We used a machine-learned model to estimate what the named method would give for every value below; these are not calculations or measurements. Some random noise has been added.

For the In4V cluster in α-Ge with the Cl_i defect attached, ML-predicted HSE06 gives the neutral-interstitial binding energy as 3.81 eV.
If ML-predicted HSE06 is used for a missing boron atom paired with interstitial boron (v_B–B_i) in cubic BAs, the resulting binding energy of the complex (> 0 is attractive) for neutral defects is 6.09 eV.
We report the ML-predicted HSE06 Eb (isolated defects minus complex) for neutral pair from neutral constituents for As substituting for O complexed with Re substituting for Hf in HZO (Pc, an ordered alloy) as 1.22 eV.
Modelling substitutional Bi in the interfacial region of HfN (rock salt)/Si(111) (remark: an idealized interface) with ML-predicted r2SCAN, one finds that the segregation energy (energy change on moving the dopant from inside the semiconductor to its most stable interface site) is -1.7 eV.
Result for an extra B atom between lattice sites sitting between the V3Pt (relaxed from COD 1538794) film and the Ge(111) surface (remark: an idealized interface), ML-predicted r2SCAN level, segregation energy (energy change on moving the dopant from inside the semiconductor to its most stable interface site): -3.16 eV.
With ML-predicted r2SCAN, the segregation energy (dopant energy at the best interface site minus that inside the semiconductor) for one In atom in place of a host Si atom located at the Si(111)/YRh boundary (remark: an idealized interface) is -1.3 eV.
Using ML-predicted r2SCAN, we find that the dopant segregation energy (positive if the dopant prefers the semiconductor interior to every interface site) for In substituting for Ge at the interface of Ge(110) with an overlayer of AuCu (remark: an idealized interface) is -1.1 eV.
Note that the ML-predicted r2SCAN+rVV10 relaxed separation work (lower of the values for leaving the impurity on the film or on the substrate) for the interface between Cu(001) and TaN(001) (rock salt type) containing a sheet density of 2.1e14 Mn atoms per cm² (remark: this method has passed no lab check, and failed one on pairs that react) is 3.3 J/m².
